Surrogate-model predictions

Formula & Theory & Remark & Result \\
\hline
Fd-3m YIr2(111) on P63/mmc Ru(0001) & ML-r2SCAN+rVV10 & - & interface separation energy 3.96 J/m^2 \\
NbAs(001) [I4₁md]/Ge(111) [Fd-3m] stack & ML-r2SCAN+rVV10 & this method failed a lab check: work of separation & interface separation energy 3.2 J/m^2 \\
Fm-3m Ir(100) on I41md NbAs(103) & ML-r2SCAN+rVV10 & - & interface separation energy 3.87 J/m^2 \\
P6/mmm SrPd5(0001) on C2/m CuNbO3(021) & ML-r2SCAN+rVV10 & this method failed a lab check: work of separation & interface separation energy 1.46 J/m^2 \\
ZnTe(110) [F-43m]/Cu₂SiS₃(010) [Cc] stack & ML-r2SCAN+rVV10 & - & interface separation energy 0.21 J/m^2 \\
LaZn(100) [Pm-3m]/MoGe₂(100) [Pnma] stack & ML-r2SCAN+rVV10 & - & interface separation energy 2.94 J/m^2 \\
Sr(001)/zircon-structured HfSiO₄(101) interface & ML-r2SCAN+rVV10 & this method failed a lab check: a work of adhesion's change between two substrates & work of interfacial separation per unit area 1.43 J/m^2 \\
InGaN₂(110) [Pmc2₁] [wurtzite (10-10)]/NaCl(100) [Fm-3m] stack & ML-r2SCAN+rVV10 & - & interface separation energy 0.57 J/m^2 \\
Au(110) [Fm-3m]/CoB(210) [Pnma] stack & ML-r2SCAN+rVV10 & - & interface separation energy 2.67 J/m^2 \\
Pnma IrSi(010) on P63/mmc La(0001) & ML-r2SCAN+rVV10 & - & interface separation energy 3.62 J/m^2 \\
Pm-3m MgAg(100) on I41/amd YSi2(001) & ML-r2SCAN+rVV10 & - & interface separation energy 1.93 J/m^2 \\
ZrAl₃(001) [I4/mmm]/Sc₅Si₃(10-10) [P6₃/mcm] stack & ML-r2SCAN+rVV10 & - & interface separation energy 2.54 J/m^2 \\
TiAl(110) [P4/mmm]/Fe(110) [Im-3m] stack & ML-r2SCAN+rVV10 & - & interface separation energy 4.29 J/m^2 \\
I-42d CuGaSe2(101) on Ibam SiSe2(010) & ML-r2SCAN+rVV10 & - & interface separation energy 0.37 J/m^2 \\
NiTiO₃(10-11) [R-3]/GeF₂(101) [P2₁2₁2₁] stack & ML-r2SCAN+rVV10 & - & interface separation energy 1.52 J/m^2 \\
Na(110)/anti-CdI2-structured Nb₂C(0001) interface & ML-r2SCAN+rVV10 & this method has passed no lab check, and failed one on pairs that react & work of interfacial separation per unit area 1.41 J/m^2 \\
YbHg(100) [Pm-3m]/Zr₃GeO₈(001) [I-42m] stack & ML-r2SCAN+rVV10 & this method failed a lab check: work of separation & interface separation energy 3.39 J/m^2 \\
ScAl₃(111) [Pm-3m]/Ca(110) [Fm-3m] stack & ML-r2SCAN+rVV10 & - & interface separation energy 1.41 J/m^2 \\
Pm-3m HoHg(111) on P63/mmc Zr3Al3C5(0001) & ML-r2SCAN+rVV10 & - & interface separation energy 2.32 J/m^2 \\
LiBr(100) [Fm-3m]/XeIF₇(001) [I4/m] stack & ML-r2SCAN+rVV10 & - & interface separation energy 0.16 J/m^2 \\
R-3m TlErS2(0001) on Fm-3m CaO(100) & ML-r2SCAN+rVV10 & - & interface separation energy 0.24 J/m^2 \\
La₂O₃(0001) [P-3m1]/CaI₂(0001) [P-3m1] stack & ML-r2SCAN+rVV10 & - & interface separation energy 0.24 J/m^2 \\
K(110)/ilmenite-structured MgTiO₃(10−14) interface & ML-r2SCAN+rVV10 & this method failed a lab check: a work of adhesion's change between two substrates & work of interfacial separation per unit area 0.67 J/m^2 \\
TiB(101) [Pnma]/YCuS₂(100) [Pnma] stack & ML-r2SCAN+rVV10 & this method failed a lab check: work of separation & interface separation energy 1.9 J/m^2 \\